ordered Hf0.5Zr0.5F4 (C2), at T = 300 K by ML-r²SCAN → isotopically pure lattice thermal conductivity 2.19 W/(m K)
AlZn2PTe2 (I-42d), missing Zn atom (v_Zn), Δμ at the growth limit of lowest defect ΔH_f by ML-r2SCAN+rVV10 with HSE06 band edges (remark: further charges may be stable) → formation energy with Fermi level in mid gap 0.73 eV
Zn15Ge (P-6m2) by ML-r2SCAN+rVV10 → energy of formation 0.06 eV per atom
Sn3IrBa (I4mm), (001) slab by an ML model of the study of adsorption in HSE06 (starting from r2SCAN+rVV10's structures) → adsorption energy of O by HSE06 -0.03 eV
LaYH2Br4 (P-6m2) by ML-HSE → estimated band gap 4.77 eV
SrSnO3/YAl0.25In0.75O3 on Sr0.5Pb0.5HfO3(001) by an ML model of a dielectric-dependent hybrid + spin-orbit coupling (remark: this method failed a lab check) → electron barrier from the first layer into the second 1.62 eV
Pnma IrSi(010) on P42/mnm GeO2(100) by ML-r2SCAN+rVV10 with HSE06 band edges (remark: this method failed a lab check) → electron barrier 0.10 eV
FeMg30SrO32 (P4/mmm) by ML-r2SCAN+U, with HSE06's ε∞ → static permittivity 11.8